Estimates, from a fitted model

# ML-estimated lattice thermal conductivity κ_L [W/(m K)]; ML-estimated Young's modulus [GPa]
lanthanum platinum arsenide LaPt2As2: 2.3 123
potassium copper telluride KCu2Te2: 1.0 32.9
VFe0.9P0.8Sb0.2: 13 245
CuSb6Pd: 1.6 68
Cs-Zn-In compound CsZnIn: 0.8 27.0
Sr0.94Fe4S1.208Sb10.872: 1.5 120
tin lead bismuth telluride Sn0.7Pb0.3Bi4Te7: 0.66 47.5
BeSnAs2: 17 103